bilayer RbHg₅Cl₁₁ / ML-r²SCAN+rVV10 (remark: this method failed a lab check) / reversible work of separation per unit interface area 0.37 J/m^2
bilayer NbOsTe₄ / ML-r²SCAN+rVV10 (remark: this method failed a lab check) / reversible work of separation per unit interface area 0.37 J/m^2
bilayer TiO₂ / ML-r²SCAN+rVV10 (remark: this method failed a lab check) / reversible work of separation per unit interface area 0.38 J/m^2
bilayer CuTe2Br / ML-r²SCAN+rVV10 (remark: this method failed a lab check) / reversible work of separation per unit interface area 0.31 J/m^2